ML-r²SCAN+rVV10 gives InAl2N3 (space group Imm2) (temperature: 300) a mean κ_lat at 300 K with no phonon–isotope scattering (r2SCAN phonon BTE) of 80 W/mK. ML-r2SCAN predicts that Cs4In2SnMo4O19 (space group Pnma) (at 300 K) has an isotopically pure lattice thermal conductivity of 0.69 W/mK. ML-r²SCAN+U gives hexagonal YFe₆CoB₅As₉O₄₂ (space group P6₃/m) (temperature: 300 K) an isotopically pure lattice thermal conductivity of 3.07 W/mK. ML-r²SCAN+rVV10 predicts that monoclinic In₃Ag₈BiSb₃PS₁₆ (space group P2₁/c) (temperature: 300 K) has an isotopically pure lattice thermal conductivity of 0.36 W/mK. ML-r2SCAN gives triclinic BaSc₉Ga₇B₁₄O₄₆ (space group P1) (temperature: 300) a mean κ_lat at 300 K with no phonon–isotope scattering (r2SCAN phonon BTE) of 5.6 W/mK. ML-r²SCAN+rVV10 gives Zn4TeS3 (space group I-42m) (temperature: 300) a mean κ_lat at 300 K with no phonon–isotope scattering (r2SCAN phonon BTE) of 16.4 W/mK. ML-r2SCAN gives TeSb2O4 (space group P21/c) (at 300 K) an isotopically pure lattice thermal conductivity of 1.64 W/mK. ML-r²SCAN+U gives Ca2LuFeO6 (space group Fm-3m) (at 300 K) an isotopically pure lattice thermal conductivity of 3.7 W/mK. ML-r2SCAN gives orthorhombic CdSnAsP (space group I2₁2₁2₁) (temperature: 300 K) an isotopically pure lattice thermal conductivity of 11.2 W/mK. ML-r2SCAN gives trigonal AcH₂At (space group P-3m1) a mean κ_lat at 300 K with no phonon–isotope scattering (r2SCAN phonon BTE) of 4.6 W/mK. ML-r2SCAN gives orthorhombic RaMg₂Sc₂UCu₃Se₉ (space group Fdd2) (temperature: 300 K) an isotopically pure lattice thermal conductivity of 0.88 W/mK. ML-r2SCAN predicts that TmTaO4 (space group I41/amd) (at 300 K) has an isotopically pure lattice thermal conductivity of 5.6 W/mK. ML-r²SCAN+rVV10 predicts that trigonal Cu₃UTeBr₅ (space group P3₁) (temperature: 300) has a mean κ_lat at 300 K with no phonon–isotope scattering (r2SCAN phonon BTE) of 0.51 W/mK. ML-r2SCAN predicts that monoclinic ferrous pyrophosphate (space group C2/c) (temperature: 300 K) has an isotopically pure lattice thermal conductivity of 2.61 W/mK. ML-r2SCAN gives tetragonal Cu₂CdO₄ (space group I4₁/amd) a mean κ_lat at 300 K with no phonon–isotope scattering (r2SCAN phonon BTE) of 13.6 W/mK. ML-r²SCAN+U gives Mo2Si4O7(VO4)4 (space group P-1) (at 300 K) an isotopically pure lattice thermal conductivity of 3.8 W/mK.